Estimates from a network trained on simulations (not calculations):

Calculations on SrCaPt2 (P4/mmm) with ML-DFT-r2SCAN yield a position of the lowest plasmon resonance of 10 eV. With ML-DFT-r2SCAN, we obtain for AlPdTh (P-62m) a position of the lowest plasmon resonance of 14 eV. Calculations on Al$_{3}$InPd$_{4}$Ba$_{2}$ (P-4m2) with ML-DFT-r2SCAN yield a position of the lowest plasmon resonance of 11 eV. With ML-DFT-r2SCAN, we obtain for Mn$_{4}$CoTa$_{3}$ (P4/mmm) a position of the lowest plasmon resonance of 20 eV. With ML-DFT-r2SCAN, we obtain for PdV$_{2}$Ti$_{2}$ (I4/mmm) a position of the lowest plasmon resonance of 11 eV. With ML-DFT-r2SCAN, we obtain for Y5ScAs6 (Cccm) a position of the lowest plasmon resonance of 15 eV. Calculations on AuPd$_{4}$ZnTi$_{2}$Y$_{2}$ (R-3m) with ML-DFT-r2SCAN yield a position of the lowest plasmon resonance of 11 eV. Calculations on Rh$_{5}$Pt$_{5}$Mn$_{2}$Sc$_{2}$Y$_{2}$ (Cmmm) with ML-DFT-r2SCAN yield a position of the lowest plasmon resonance of 11 eV. With ML-DFT-r2SCAN, we obtain for BaSmInSn2 (Imm2) a position of the lowest plasmon resonance of 11 eV. Calculations on Zn$_{2}$Pd (Pmm2) with ML-DFT-r2SCAN yield a position of the lowest plasmon resonance of 13 eV. With ML-DFT-r2SCAN, we obtain for Sn$_{2}$NiLa$_{2}$ (C2/m) a position of the lowest plasmon resonance of 13 eV. With ML-DFT-r2SCAN, we obtain for Co$_{4}$SiB (Pnma) a position of the lowest plasmon resonance of 21 eV. With ML-DFT-r2SCAN, we obtain for Sc$_{2}$CSb (P6$_{3}$/mmc) a position of the lowest plasmon resonance of 15 eV. With ML-DFT-r2SCAN, we obtain for PtPd$_{5}$Sc$_{6}$ (Immm) a position of the lowest plasmon resonance of 11 eV. With ML-DFT-r2SCAN, we obtain for FeY$_{6}$S$_{2}$N$_{5}$ (Fm-3m) a position of the lowest plasmon resonance of 10 eV. With ML-DFT-r2SCAN, we obtain for Pd$_{4}$Ga$_{4}$Mg$_{2}$Y$_{4}$La$_{5}$ (P4/nmm) a position of the lowest plasmon resonance of 12 eV. Calculations on Mg$_{2}$ZnNi$_{4}$Y (R-3m) with ML-DFT-r2SCAN yield a position of the lowest plasmon resonance of 13 eV. With ML-DFT-r2SCAN, we obtain for In$_{5}$NiSr (P4/mmm) a position of the lowest plasmon resonance of 12 eV. Calculations on Pd$_{5}$Ag$_{10}$Cu$_{6}$F$_{36}$ (P31m) with ML-DFT-r2SCAN yield a position of the lowest plasmon resonance of 3 eV. Calculations on La4PtGa3 (Pm) with ML-DFT-r2SCAN yield a position of the lowest plasmon resonance of 12 eV. With ML-DFT-r2SCAN, we obtain for CoFe$_{5}$Cr$_{3}$ (R3) a position of the lowest plasmon resonance of 11 eV. With ML-DFT-r2SCAN, we obtain for ORhIrAl (F-43m) a position of the lowest plasmon resonance of 17 eV. Calculations on Pd5Hg2Ni (Pbam) with ML-DFT-r2SCAN yield a position of the lowest plasmon resonance of 15 eV. Calculations on InSe$_{2}$ (P-3m1) with ML-r2SCAN+rVV10 yield a position of the lowest plasmon resonance of 8 eV.